Estimates from a network trained on simulations for known or invented materials (not calculations)

ML-r2SCAN+rVV10 with HSE06 band edges run on tetragonal KN3(001)/orthorhombic Ta3N5(001) heterostructure finished: valence band lineup (film measured from the substrate) = -1.20 eV
ML-r2SCAN+rVV10 with HSE06 band edges run on orthorhombic AlInN2(010) [wurtzite (10-10)]/orthorhombic SrCO3(001) heterostructure, lattice match 2 finished: valence band lineup (film measured from the substrate) = 2.26 eV
ML-r2SCAN+rVV10 with HSE06 band edges run on hexagonal PbI2(0001)/cubic InP(110) heterostructure, lattice match 3 finished: valence band lineup (film measured from the substrate) = -1.25 eV
ML-r2SCAN+rVV10 with HSE06 band edges run on C2/c BiVO4(11-1) on Cmcm BaPdS2(010) finished: valence band lineup (film measured from the substrate) = -1.65 eV